Learned estimates of DFT results for possibly hypothetical materials.

[ML-r²SCAN] Hf3Zr4Ti (Pmm2): highest plasma frequency = 3.50 eV
[ML-r²SCAN] TiCrRhGa (F-43m): reflectance (450 nm) = 51.4 %
[ML-r²SCAN] Rh2B3 (C2/m): absorption of a small sphere in water (400 to 700 nm) = 12.9 μm²/μm³
[ML-r²SCAN] Ga3MoO6 (Ia-3, No. 206): hole density of states mass = 12.4 m_e